Estimated by a model fitted to DFT

film of RuO2 (110) on Pb (100) by ML-r2SCAN+rVV10 -> W_sep 1.4 J/m^2
film of FeNi3 (110) on YbIn (110) by ML-r2SCAN+rVV10 -> W_sep 2.6 J/m^2
Si-ended Mo5Si3 (110)–CuPd (110) interface by ML-r2SCAN+rVV10 (remark: this method has passed no lab check, and failed one on pairs that react) -> W_sep 3.6 J/m^2
film of NbIr3 (100) on Al (100) by ML-r2SCAN+rVV10 -> W_sep 6.4 J/m^2
film of BaAg5 (10-10) on WC (10-10) by ML-r2SCAN+rVV10 -> W_sep 2.2 J/m^2
film of Pd2Si (11-21) on Rb2Se (111) by ML-r2SCAN+rVV10 (remark: this method failed a lab check: work of separation) -> W_sep 0.5 J/m^2
P21/m NbSe3(001) on I-42d CuGaSe2(101) by ML-r2SCAN+rVV10 (remark: this method failed a lab check: work of separation) -> W_sep 0.4 J/m^2
P6/mmm HfB2(0001) on Pm-3m TmIn3(100) by ML-r2SCAN+rVV10 -> W_sep 3.5 J/m^2